Task: estimate the ML-HSE06 on a learned potential's paths result for Ba migration by the vacancy mechanism in Ba5P8 in C2/m (charge: 2, path: the easiest).
Answer: migration barrier 1.26 eV

Task: estimate the ML-r²SCAN+rVV10 result for BaRa2Sr2SnO12 in P2_1/m, monoclinic.
Answer: estimated band gap 3.13 eV

Q: What does ML-r²SCAN+rVV10 give for a Nb2NiAl3(10-14) slab in R-3m, rhombohedral?
A: The work function is 4.25 eV.

Task: estimate the ML-HSE06+SOC result for the Ga0.75In0.25As/GaP interface, strained to GaAs (001) (remark: this method failed a lab check).
Answer: hole barrier from the first layer into the second 0.39 eV

Task: estimate the ML-r²SCAN+rVV10 result for RbCrP2Se5S2 in C2, monoclinic.
Answer: hole mass 2.48 m_e

Task: estimate the ML-DFT (r2SCAN) result for a Mg4HgCd4S9(10-10) slab in P3m1, trigonal.
Answer: ionization potential 6.16 eV

Task: estimate the ML-r²SCAN+rVV10 result for Nb3Ge (111) (Pm-3n)/Nb3Te (110) (Pm-3n) (remark: this method failed a lab check).
Answer: work of separation 4.94 J/m²

Q: What does ML-DFT (PBEsol) give for Sc4GaC2As in Ibam, orthorhombic?
A: The bulk modulus is 104 GPa.